FrMnBi (P4/nmm) was studied in ML-r2SCAN+rVV10, where its electron band mass equals 0.178 m0.
Within ML-r2SCAN, quasi-harmonic to first order, LaNiAlGe2 (I4mm) is found to have a r2SCAN-calculated average linear thermal expansivity at room temperature of 12.7 ppm/K.
Within ML-r2SCAN+U, CsMgMo2P2O10 (P-1) (at 300 K) is found to have an isotopically pure lattice thermal conductivity of 2.68 W/mK.
Within ML-r2SCAN meta-GGA, the Sc9Zn6Rh3O2(110) surface (P4) is found to have a specific surface energy of 1.48 J m-2.